# Estimates from a network trained on simulations for materials that may not exist

Li dissolved in Pt at 750 K / ML-r²SCAN / free energy of segregation to grain boundaries 0.03 eV
Zr in Mo at 900 K / ML-r²SCAN / free energy of segregation to grain boundaries -0.58 eV
Ti in Au at 400 K / ML-r²SCAN / free energy of segregation to grain boundaries -0.15 eV
As dissolved in Al at 800 K / ML-r²SCAN / free energy of segregation to grain boundaries -0.46 eV
O dissolved in Ni at 750 K / ML-r²SCAN / free energy of segregation to grain boundaries -1.29 eV
Ca in Cu at 700 K / ML-r²SCAN / free energy of segregation to grain boundaries -1.35 eV
Ta dissolved in Ru at 400 K / ML-r²SCAN / free energy of segregation to grain boundaries -0.26 eV
Tc in Al at 500 K / ML-r²SCAN / free energy of segregation to grain boundaries -0.28 eV
V dissolved in Pd at 700 K / ML-r²SCAN / free energy of segregation to grain boundaries -0.08 eV
I dissolved in Al at 450 K / ML-r²SCAN / free energy of segregation to grain boundaries -1.81 eV
Sn dissolved in Pd at 850 K / ML-r²SCAN / free energy of segregation to grain boundaries -0.22 eV
O in Al at 650 K / ML-r²SCAN / free energy of segregation to grain boundaries -0.31 eV